Surrogate-model predictions

Within ML-predicted HSE06, a nearest-neighbor pair of a Ni_i interstitial and a V_C vacancy in C in Fd-3m (remark: shallow levels aren't counted) is found to have a thermodynamic +1/0 level above the valence band of 0.69 eV.